Estimated by a model fitted to DFT

{"compound": "face-centered cubic Al(111) on rhombohedral NaBiO₃(0001)", "method": "ML-predicted r2SCAN+rVV10", "remark": "this method failed a lab check: work of separation", "ideal work of separation (W_sep) [J/m2]": 5.9}
{"compound": "Pb(111)/rock salt-type VC(110) interface", "method": "ML-predicted r2SCAN+rVV10", "remark": "this method has passed no lab check, and failed one on pairs that react", "separation work [J/m2]": 2}
{"compound": "cubic LaPd₃(110) on 3C-Ag(100)", "method": "ML-predicted r2SCAN+rVV10", "ideal work of separation (W_sep) [J/m2]": 2.6}
{"compound": "R-3c Ga2O3(01-12) on Pca21 Bi2MoO6(120)", "method": "ML-predicted r2SCAN+rVV10", "ideal work of separation (W_sep) [J/m2]": 1.2}
{"compound": "Chevrel-phase Mo₃Te₄(101̄1) on B2 LiTl(110)", "method": "ML-predicted r2SCAN+rVV10", "ideal work of separation (W_sep) [J/m2]": 1.1}
{"compound": "I4/mcm Fe2B(001) on P21/c La2SiO5(100)", "method": "ML-predicted r2SCAN+rVV10", "remark": "this method failed a lab check: work of separation", "ideal work of separation (W_sep) [J/m2]": 1.3}
{"compound": "body-centered cubic W(111) on face-centered cubic Rh(100)", "method": "ML-predicted r2SCAN+rVV10", "ideal work of separation (W_sep) [J/m2]": 5.5}
{"compound": "I4/mcm TiSb2(112) on P63/mmc C(0001)", "method": "ML-predicted r2SCAN+rVV10", "ideal work of separation (W_sep) [J/m2]": 0.4}